Pb(001) on top of W₂C(111); ML-r²SCAN+rVV10 (remark: this method failed a lab check); work of separation (WoS) 1.97 J m-2
Ta₈Ga₆Os₃Ru₃Au₂ (Pmm2), (122)-oriented surface; ML-r2SCAN; workfunction 4.50 eV
Zn₄Ga₅Ni₂Pt₅ (P4/mmm); ML-r2SCAN; bulk modulus K 166 GPa
Fe₅Rh₂ (I4/mmm); ML-r2SCAN; modulus of rigidity 88 GPa
Ac₄P₃Se (Cmmm); ML-r²SCAN+rVV10, from the Fermi surface; average plasma frequency 3.49 eV
Ca₃MnCr₈O₁₆ (P-4m2); ML-r²SCAN+U; mh* 10.6 m_e
Cs₂NaEuF₆ (Fm-3m); ML-r2SCAN; electronic dielectric constant 2.31
SrSe₄O₄ (I4/mcm), (110)-oriented surface, from the bulk band edges; ML-r2SCAN; ionisation energy 5.60 eV
HfN(100)/La₂Hf₂O₇(110); ML-r²SCAN+rVV10 (remark: this method failed a lab check); work of interfacial separation 1.16 J m-2
non-crystalline Si₀.₆₄Mg₀.₂Y₀.₁₆O₁.₅₄₆N₀.₁₁₆; an ML model of a learned potential; specific mass 2.96 g/cm^3
I3Br3Cl2 (P1); ML-r2SCAN; bulk modulus K 8.0 GPa
C₁₀H₁₅N₉Zn (P-1), substitutional aluminum impurity at the zinc site, at the defect's most favorable μ limit; ML-r²SCAN with HSE06 band edges (remark: further charges may be stable); formation energy for EF in the middle of the band gap 1.46 eV
amorphous Nb₀.₇Si₀.₃O₂.₃₅ on top of Si; ML-r²SCAN with hybrid band edges (remark: a learned potential made the glass; this method failed a lab check); CBO (Nb₀.₇Si₀.₃O₂.₃₅ − Si) 0.36 eV
AgW₄N₆ (Pmm2); ML-r2SCAN; bulk modulus K 215 GPa
HgIn(11-20)/Bi₂O₂Se(101); ML-r²SCAN+rVV10 (remark: this method failed a lab check); work of interfacial separation 0.67 J m-2
ZrMgAs2 (Pmn21); ML-r²SCAN+rVV10; E_f -0.95 eV atom⁻¹
Zr₆CuIn₂ (P-62m); ML-r2SCAN; bulk modulus K 103 GPa
film of hexagonal MoS₂(0001) on Cs₂O(0001); ML-r²SCAN+rVV10 with HSE06 band edges; VBO (MoS₂ − Cs₂O) -0.51 eV
Dy₂MgPm₄TiO₁₂ (Pm); ML-r2SCAN; modulus of rigidity 71 GPa
YBiCaSiO6 (Pc); ML-r2SCAN; modulus of rigidity 68 GPa
C₂H₆N₂S (P-1); ML-r²SCAN+rVV10; E_f -0.17 eV atom⁻¹
Ta₂Mn₆Al₂ZnNi₃ (Pm); ML-r2SCAN; bulk modulus K 126 GPa
Ba₅V₂O₄S₈ (Cmce); ML-r2SCAN; ion-clamped dielectric constant (r²SCAN) 4.87
non-crystalline 57.9Ta₂O₅–29Ga₂O₃–13.1HfO₂ (mol%); ML-r²SCAN with HSE06's shift (remark: a learned potential made the glass; this method failed a lab check); predicted band gap energy by the Tauc method 4.83 eV
BiSbTe₃ (P2₁/m), (001)-oriented surface; ML-r²SCAN+rVV10; ionisation energy 5.36 eV
film of KErS₂(10-14) on Ba₂In₂O₅(100); ML-r²SCAN+rVV10 with HSE06 band edges (remark: 4f levels left out); VBO (KErS₂ − Ba₂In₂O₅) -0.35 eV
crystalline Hf₃AlN₄–amorphous HfSiO₄ interface; ML-r2SCAN (remark: a learned potential made the glass); rigid work of separation 1.30 J m-2
Zn₃Re₄O₁₇ (P-3m1), zinc-on-oxygen antisite defect, at the defect's most favorable μ limit; ML-r²SCAN with HSE06 band edges (remark: further charges may be stable); formation energy for EF in the middle of the band gap 2.87 eV
hafnium in silver at 400 K; ML-r2SCAN; segregation free energy at grain boundaries (ΔF_seg) -0.13 eV
film of SrMnO₃(100) on SnTe(111); ML-r²SCAN+rVV10 with HSE06 band edges; VBO (SrMnO₃ − SnTe) -2.08 eV
Zr₁₅OsS₂₄ (P1); ML-r²SCAN+rVV10; predicted electronic band gap 0.00 eV
Sr₄Al₆O₁₂Se (I-43m), (110)-oriented surface; ML-r²SCAN+rVV10; surface energy σ 1.49 J m-2